Crystal & Method & Valence offset (film less substrate) [eV] \\
\hline
Fm-3m LiI(110) on I-42d AgAlS2(101) & ML-r²SCAN+rVV10 with HSE06 band edges & -0.38 \\
Ge$_4$As$_2$Te$_7$ (0001)/ScTaO$_4$ (010) junction & ML-r²SCAN+rVV10 with HSE06 band edges & 3.40 \\
PbSe (111)/Pd$_3$P$_2$S$_8$ (0001) junction & ML-r²SCAN+rVV10 with HSE06 band edges & 2.32 \\
HfO$_2$ (010) [Pbca]/HfSiO$_4$ (101) junction & ML-r²SCAN+rVV10 with HSE06 band edges & 0.04 \\
tetragonal ZrO$_2$ (101)/SnS$_2$ (0001) junction & ML-r²SCAN+rVV10 with HSE06 band edges & -0.41 \\
P-4m2 InGaSb2(112) [zincblende (110)] on Pnma Sr2Si(001) & ML-r²SCAN+rVV10 with HSE06 band edges & 0.06 \\
Cu$_2$CdSnTe$_4$ (001)/rhombohedral GeTe (11$\bar{2}$0) junction & ML-r²SCAN+rVV10 with HSE06 band edges & -0.01 \\
I222 Ag2BaSnS4(010) on Pnnm OsSb2(010) & ML-r²SCAN+rVV10 with HSE06 band edges & 0.38 \\
KCl (100)/OsAl$_2$ (001) junction & ML-r²SCAN+rVV10 with HSE06 band edges & -4.99 \\
P-4m2 InGaAs2(100) [zincblende (110)] on Fm-3m ThO2(110) & ML-r²SCAN+rVV10 with HSE06 band edges & 3.38 \\
YScO$_3$ (001)/PtO (001) [P4/nmm] junction & ML-r²SCAN+rVV10 with HSE06 band edges & -1.72 \\
SiC$_2$N$_4$ (110)/BaPdS$_2$ (010) junction & ML-r²SCAN+rVV10 with HSE06 band edges & -2.03 \\